Machine-learning estimates, not calculations

hexagonal BN(0001) on hexagonal Li$_3$As(10$\bar{1}$0) | ML-estimated r2SCAN+rVV10 | work of separation 0.27 J/m²
antiperovskite Ti$_3$InN(111) on fcc Co(100) | ML-estimated r2SCAN+rVV10 | work of separation 4.6 J/m²